YOsAl (Imma) by ML-r2SCAN => estimated bandgap 0.00 eV
glassy Zr0.61La0.24Hf0.15O0.94N0.63 by ML-r²SCAN with HSE06's shift (remark: a learned potential made the glass; this method failed a lab check) => estimated Tauc bandgap E_g 3.22 eV
Be2SnGeAs4 (I-4), Sb on Ge's site by ML-HSE06 (remark: further charges may be stable) => acceptor ionization energy (0/-) 1.35 eV
Pb3C2S6N6O4 (P1) by ML-r2SCAN (remark: without LO-TO splitting) => highest optical phonon frequency at Γ 2218 cm-1
MgAl2Se4(0001)/Ge(100) junction, coincidence cell 3 by ML-r²SCAN+rVV10 with HSE06 band edges => VBM of MgAl2Se4 relative to Ge -1.19 eV
SrCa2WS2O12(110) surface (P2_1/m) by ML-r2SCAN => ionization potential 6.88 eV
BaY2S4(101) surface (Pnma) by ML-r2SCAN => ionization potential 5.45 eV
Bi(PO3)3 (P21/c) by ML-r²SCAN+rVV10 => effective mass of a hole (m*_h) 4.9 mₑ
RuSbO4 (Cmmm) by ML-r2SCAN => low-frequency dielectric constant 14.1
bilayer SnBi2Se4 by ML-r²SCAN+rVV10 (remark: this method failed a lab check) => separation energy per unit area 0.297 J/m^2
LiLa3YAl4VO14 (Pm) by ML-r²SCAN+U and HSE06 => low-frequency dielectric constant 22.4
O-terminated diamond(001) contacted by WB2 by ML-r²SCAN with HSE06 band edges (remark: this method failed a lab check) => electron barrier height 3.34 eV
amorphous Sb17As14Si20S49 by ML-r²SCAN+D3 (remark: a learned potential made the glass) => ΔE_f -0.37 eV/atom
SiGe(001) contacted by AuSn by ML-r2SCAN => γ_int 0.69 J/m^2
glassy As33Te53S14 (at.%) by an ML model of a learned potential => density (d) 5.06 g/cc
GaPaO4 (I41/amd) by ML-r2SCAN => clamped-ion permittivity ε_∞ computed with the r2SCAN functional 5.04
Ti(0001) deposited on NdGa2(10-11) by ML-r²SCAN+rVV10 (remark: this method failed a lab check) => work of separation per unit area 3.10 J/m^2
amorphous Al63Si28Ca9 oxide by ML-r²SCAN with HSE06's shift (remark: a learned potential made the glass; this method failed a lab check) => estimated Tauc bandgap E_g 6.04 eV
amorphous Ge2Ga2Se7/Si interface by ML-r²SCAN with hybrid band edges (remark: a learned potential made the glass; this method failed a lab check) => CBM of Ge2Ga2Se7 relative to Si 0.91 eV
Ba6AsP2O (C2/m) by ML-r²SCAN, from the Fermi surface => directionally averaged Drude plasma energy 1.28 eV
Tl2CaTe2 (P-3) by ML-r2SCAN => estimated bandgap 1.33 eV
SrCaTe2 (R-3m), (10-17) surface, from the bulk band edges by ML-HSE06 => ionization potential 4.77 eV
In0.5Ga0.5P/AlAs0.3125P0.6875 heterojunction, coherently strained to (110)-oriented Ge by ML-HSE06 + spin-orbit coupling (remark: this method failed a lab check) => VBM of In0.5Ga0.5P relative to AlAs0.3125P0.6875 0.31 eV
P63/mmc TlInS2(0001) on F-43m SiGe(110) by ML-r²SCAN+rVV10 (remark: this method failed a lab check) => work of separation per unit area 0.53 J/m^2
K3Nb8CuBiO20 (P-4) by ML-HSE06 => estimated bandgap 0.04 eV
SrSiS3 (C2/m), (20-1) surface, from the bulk band edges by ML-r²SCAN+rVV10 => ionization potential 6.00 eV
Co3AgAl4 (Pmmm) by ML-r2SCAN => plasma energy ħω_p 4.13 eV
Zn2Pu7O18 (P-1), V_Zn⁰, Zn-rich by ML-r2SCAN => formation enthalpy 4.21 eV
N solute in W at 650 K by ML-r2SCAN => grain boundary segregation free energy -2.83 eV
β-Al0.25In0.5Ga1.25O3/β-In0.25Ga1.75O3 heterojunction, coherently strained to (010)-oriented β-Al0.25In0.25Ga1.5O3 by an ML model of a dielectric-dependent hybrid + spin-orbit coupling (remark: this method failed a lab check) => CBM of β-In0.25Ga1.75O3 relative to β-Al0.25In0.5Ga1.25O3 0.05 eV
glassy ZrO1.45N0.36 by ML-r²SCAN with HSE06's shift (remark: a learned potential made the glass; this method failed a lab check) => estimated Tauc bandgap E_g 3.60 eV
Mg29SnTe24S6 (C2) by ML-HSEsol => estimated bandgap 2.10 eV